crystal & symmetry & theory & volume-normalized absorption cross section of a small nanosphere in water (700–1350 nm) [μm²/μm³] \\
\hline
tetragonal Ba2BAl7 & P4mm, tetragonal & ML-DFT-r2SCAN & 4.63 \\